Surrogate-model predictions

estimated r2SCAN+rVV10 run on cubic ZrB12(111) grown on bcc Ta(111) finished: work of separation (WoS) = 5.67 J/m²
estimated r2SCAN+rVV10 run on P-62m TaN(11-20) on F-43m NbFeSb(110) (remark: this method failed a lab check: work of separation) finished: work of separation (WoS) = 2.28 J/m²
estimated r2SCAN+rVV10 run on rhombohedral NiS(11-20) grown on fcc Au(100) finished: work of separation (WoS) = 1.47 J/m²
estimated r2SCAN+rVV10 run on I-4 Ti3Ge(101) on P-3m1 MgBe2N2(0001) (remark: this method failed a lab check: work of separation) finished: work of separation (WoS) = 1.59 J/m²
estimated r2SCAN+rVV10 run on cubic Sc4C3(110) grown on hexagonal MoTe2(0001) finished: work of separation (WoS) = 1.42 J/m²
estimated r2SCAN+rVV10 run on Fm-3m VH2(110) on Fd-3m CoCr2O4(110) (remark: this method failed a lab check: work of separation) finished: work of separation (WoS) = 2.17 J/m²
estimated r2SCAN+rVV10 run on pyrite-type PdSb2(111) grown on cubic CdTe(111)B (remark: this method failed a lab check: work of separation) finished: work of separation (WoS) = 1.42 J/m²
estimated r2SCAN+rVV10 run on C15 YPt2(111) grown on fluorite ThO2(111) (remark: this method failed a lab check: work of separation) finished: work of separation (WoS) = 1.25 J/m²